hexagonal SrIr6B4 (P6/mmm) was studied in ML-r2SCAN, quasi-harmonic to first order, where its α_V/3 at room temperature (r2SCAN) equals 6.4 ppm/°C.
Within an ML model of a learned potential, glassy AlYSiOx (Al:Y:Si = 56:23:21) is found to have a volumetric mass density of 3.36 g cm⁻³.